Approximate values from a learned model for known or invented materials:

Calculations on the junction between β-AlIn0.25Ga0.75O3 and β-Al0.25In0.5Ga1.25O3, (010) orientation, at the in-plane lattice constant of β-Al0.75In0.5Ga0.75O3 with an ML model of a dielectric-dependent hybrid with spin–orbit coupling (remark: this method failed a lab check) yield a ΔE_c (β-Al0.25In0.5Ga1.25O3 relative to β-AlIn0.25Ga0.75O3) of -0.83 eV.

With ML-r²SCAN, we obtain for Ni4GeB (C2/c) a Drude plasma energy ħΩ_p of 3.91 eV.